None of the values below was calculated or measured; each is a machine-learned estimate of what the named method would yield. Some random noise has been added.

Here the neutral-pair binding energy for a single Al interstitial in the first coordination shell of Re on the Ga sublattice in GaN (P63mc) is given by surrogate HSE06 as about 0.5 eV.
Note that the surrogate HSE06 pair binding energy for a pair of adjacent defects in SiGe, ordered as zinc blende (the real alloy is random) comprising B at an interstitial site and substitutional Sn on the Si site (remark: all defects neutral) is about 0.31 eV.
Question: For silicon containing a single Ni interstitial and Cd substituting for Si as nearest neighbours (remark: all defects neutral), what is the pairwise binding energy in surrogate HSE06? Answer: 1.8 eV.
Our surrogate HSE06 estimate of the pairwise binding energy for Pd at an interstitial site and F at a site normally held by Ge side by side in SiGe (remark: all defects neutral) is about 2.6 eV.
With the surrogate r2SCAN functional, the best-site segregation energy (interface minus semiconductor interior) for the PdSi/SiGe(110) interface with a single Ru interstitial (remark: an idealized interface) works out to -1.8 eV.
Within surrogate HSE06, the neutral-pair binding energy (positive when the pair is more stable than its separate neutral parts) for the Co_i defect immediately neighbouring Au on the Si sublattice in HfSiO4 (I41/amd) comes to about 5.54 eV.
Surrogate HSE06 puts the binding energy (drop in energy from two distant neutral defects to one neutral pair) for a complex of a vacancy left by a missing Si atom and Ta occupying one Si site at nearest-neighbour separation in SiGe at 3.0 eV.
We consider the defect in Ge (Fd-3m) made by adding the F_i defect to the vacancy-dopant cluster SeV, for which the surrogate HSE06 neutral-interstitial binding energy is 1.95 eV.
Surrogate r2SCAN | one N atom in an interstitial position at the junction of Pd2Ge (Fe2P type) and Ge(111) (remark: an idealized interface) | energy of segregation (dopant at the optimal interface site minus dopant in the semiconductor) | about -1.08 eV
If you need the segregation energy (final minus initial energy as the dopant leaves the semiconductor interior for the best interface site) for Si on a host lattice site at the interface of Nb on Ge(111) (remark: an idealized interface), surrogate r2SCAN gives -0.8 eV.
Surrogate r2SCAN relaxed separation work for the Ag(111)/W-ended WC(0001) (tungsten carbide structure) junction incorporating an amount of Cl equivalent to 1 ML (remark: not checked against measurements): about 1.2 J/m².
Result for an extra N atom between lattice sites taken up by an empty Ti lattice site in TiO2 (I41/amd), surrogate HSE06 level, association energy (energy released on pairing, with all species neutral): 4.00 eV.
As for NiAl(110) deposited over 1.0e15 S atoms per square centimetre on YOF(0001) (rhombohedral oxyfluoride structure) (remark: not checked against measurements), the relaxed separation work with surrogate r2SCAN comes out at 0.3 J/m².
